Surrogate-model predictions

According to ML-estimated r2SCAN+rVV10, ThRh3(111) [Pm-3m] on top of CoGa(111) [Pm-3m] has a work of interfacial separation of 3.95 J/m^2.
At the ML-estimated r2SCAN+rVV10 level, YCu5(10-10) [P6/mmm] on top of Ir2Si(100) [Pnma] shows a work of interfacial separation of 4.41 J/m^2.
According to ML-estimated r2SCAN+rVV10, tantalum diboride (10-12) [P6/mmm] on top of RbHgF3(100) [Pm-3m] (remark: this method failed a lab check: work of separation) has a work of interfacial separation of 3.27 J/m^2.
At the ML-estimated r2SCAN+rVV10 level, Pm-3m RbCaF3(110) on P4/nmm LaCuOSe(100) shows a work of interfacial separation of 0.86 J/m^2.
According to ML-estimated r2SCAN+rVV10, P-43m Cu3NbSe4(100) on P-4m2 AlInP2(001) [zincblende (100)] has a work of interfacial separation of 1.13 J/m^2.
According to ML-estimated r2SCAN+rVV10, LaPd3(110) [Pm-3m] on top of lead fluoride (111) [Fm-3m] (remark: this method failed a lab check: work of separation) has a work of interfacial separation of 1.45 J/m^2.
According to ML-estimated r2SCAN+rVV10, cadmium(0001) [P63/mmc] on top of copper aluminum diselenide (110) [I-42d] (remark: this method failed a lab check: work of separation) has a work of interfacial separation of 0.46 J/m^2.
According to ML-estimated r2SCAN+rVV10, FeCo(110) [Pm-3m] on top of NaTmS2(10-14) [R-3m] (remark: this method failed a lab check: work of separation) has a work of interfacial separation of 1.72 J/m^2.